The numbers that follow are not calculations or measurements: all are machine-learned estimates of what the specified method would give. Some random noise has been added.

The work of separation after relaxation that surrogate r2SCAN+rVV10 assigns to a layer of K(110) on a substrate of GaN(10-10) with 3.5e14 atoms/cm² of P sandwiched between them (remark: this method failed its lab check) is 0.9 J/m².
With surrogate HSE, the binding energy (positive if they attract) (between neutral defects) for the Ni_Ge–W_i complex in α-Ge is about 2.2 eV.
What does surrogate HSE give for the binding energy (positive if they attract) (between neutral defects) of Cl on Ge's site next to interstitial vanadium in diamond-cubic Ge (Fd-3m)? 2.6 eV.
For reference, the surrogate r²SCAN best-site segregation energy (interface minus semiconductor interior) for substitutional Zn on the Si site at the interface between amorphous Y2Zr2O7 and Si3Ge(001) (remark: an idealized interface; a learned potential made the glass) is about -1.0 eV.
Going by surrogate HSE, the association energy (neutral defects, energy released on pairing) for a defect pair of substitutional Mo and a F interstitial in α-germanium should be about 1.24 eV.
As for Be on the Si sublattice placed at the NiSb (NiAs type)-on-Si(100) interface (remark: an idealized interface), the energy of segregation (dopant at the optimal interface site minus dopant in the semiconductor) with surrogate r²SCAN comes out at -1.66 eV.
If you need the Eb (isolated defects minus complex) for neutral defects for Cd on Si's site next to interstitial Na in zinc-blende SiGe (F-43m, an ordered alloy), surrogate HSE gives 1.9 eV.
The table lists the surrogate r²SCAN interfacial segregation energy (energy at the preferred interface site, taking the semiconductor interior as zero) for an extra S atom between lattice sites at the interface of Hf5Ga3 on Si(100) (remark: an idealized interface) as about -3.6 eV.
For reference, the surrogate r²SCAN interfacial dopant segregation energy for the Co_i defect at the buried interface of Mg-covered Si(110) (remark: an idealized interface) is about -1.3 eV.
System: H on Si's site next to N on Ge's site in zinc-blende SiGe (F-43m, an ordered alloy); functional: surrogate HSE; complex binding energy for neutral pair from neutral constituents (positive if bound): about 2.3 eV.
